crystal & symmetry & functional & effective electron mass in the c direction [m₀] \\
\hline
GeSiCO₃F₂ & P6₃/m, No. 176 & ML-r2SCAN+U & 2.9 \\
CsSn2(PO4)3 & R-3 & ML-r2SCAN meta-GGA & 0.53 \\
GeSeO & P2₁/c, No. 14 & ML-r2SCAN+rVV10 & 0.42 \\
NaK₄Cl₆ & P4/mnc, No. 128 & ML-r2SCAN+rVV10 & 5.8 \\
Mn₂BaP₂ & Pnma, No. 62 & ML-r2SCAN meta-GGA & 1.37 \\
B₄H₁₄I₆N₂Pb & P2₁/c, No. 14 & ML-r2SCAN+rVV10 & 0.52 \\
AlSc₃Se₆ & Cmc2₁, No. 36 & ML-r2SCAN+rVV10 & 1.55 \\
Mg₂SiF₈ & C2/m, No. 12 & ML-r2SCAN+U & 0.54 \\
Co₅La₃Na₄As₃O₂₄ & C2, No. 5 & ML-r2SCAN+U & 8.5 \\
Sr2MnMoO6 & P21/c & ML-r2SCAN meta-GGA & 2.74 \\
TcK₂Br₄Cl₂ & C2/m, No. 12 & ML-r2SCAN+rVV10 & 3.3 \\
C28H32ClRuN8Au4 & I-4 & ML-r2SCAN+rVV10 & 11.2 \\